Predictions of a model fitted to DFT for real and hypothetical materials.

With ML-r2SCAN+rVV10, we obtain for TiCoSb(110) deposited on MoSe$_2$(0001) (remark: this method failed a lab check) a work of separation of 0.73 J/m².

Calculations on Si on Ga's site in NaNdGa4S8 (Fddd) with ML-r2SCAN with HSE06 band edges (remark: further charges may be stable; 4f levels left out) yield a transition level above valence band (+1/0) of 3.02 eV.